Estimates for ideal, clean interfaces

[ML-estimated r²SCAN+rVV10] P-3m1 Nd2O2S(0001) on Fm-3m HgF2(100): work per unit area to separate the interface into two free surfaces = 1.4 J m-2
[ML-estimated r²SCAN+rVV10] Fm-3m DyH2(111) on Fddd TiSi2(010): work per unit area to separate the interface into two free surfaces = 1.89 J m-2
[ML-estimated r²SCAN+rVV10] Pm-3m YPt3(100) on Fddd TiSi2(001): work per unit area to separate the interface into two free surfaces = 4.64 J m-2
[ML-estimated r²SCAN+rVV10] P63/mcm Hf5Ge3(10-10) on P-6m2 NbN(10-11): work per unit area to separate the interface into two free surfaces = 3.69 J m-2
[ML-estimated r²SCAN+rVV10] Pnma NdGaO3(001) on Fd-3m Si(110): work per unit area to separate the interface into two free surfaces = 2.12 J m-2
[ML-estimated r²SCAN+rVV10] P4/nmm TaMoN(001) on Fm-3m PbS(100) (remark: this method failed a lab check: work of separation): work per unit area to separate the interface into two free surfaces = 1.41 J m-2
[ML-estimated r²SCAN+rVV10] Im-3m Ta(111) on R-3c LaCuO3(01-12): work per unit area to separate the interface into two free surfaces = 7.71 J m-2
[ML-estimated r²SCAN+rVV10] CuPd(110)–anatase-type TiO2(101) interface (remark: this method failed a lab check: a work of adhesion's change between two substrates): reversible work per unit area to separate the interface into two free surfaces = 0.95 J m-2
[ML-estimated r²SCAN+rVV10] Cmcm ZrSi2(021) on Pm-3m TiRe(100): work per unit area to separate the interface into two free surfaces = 5.12 J m-2
[ML-estimated r²SCAN+rVV10] C2/m Pt3Si(110) on Fm-3m Li2O(111) (remark: this method failed a lab check: work of separation): work per unit area to separate the interface into two free surfaces = 1.24 J m-2
[ML-estimated r²SCAN+rVV10] Fm-3m Cs2PtCl6(110) on Fd-3m Gd2Sn2O7(110): work per unit area to separate the interface into two free surfaces = 0.5 J m-2
[ML-estimated r²SCAN+rVV10] R-3m PdCoO2(0001) on P41212 SiO2(101) (remark: this method failed a lab check: work of separation): work per unit area to separate the interface into two free surfaces = 2.77 J m-2
[ML-estimated r²SCAN+rVV10] Pm-3m LaMg(110) on Fm-3m Ag(111): work per unit area to separate the interface into two free surfaces = 1.98 J m-2
[ML-estimated r²SCAN+rVV10] Pnma Sn2S3(001) on P21/m In6S7(100): work per unit area to separate the interface into two free surfaces = 0.47 J m-2
[ML-estimated r²SCAN+rVV10] Fm-3m ThO2(111) on Cccm SrGa2Te4(010): work per unit area to separate the interface into two free surfaces = 0.46 J m-2
[ML-estimated r²SCAN+rVV10] Pm-3m ThTe(110) on I-43d Th3Sb4(110) (remark: this method failed a lab check: work of separation): work per unit area to separate the interface into two free surfaces = 1.36 J m-2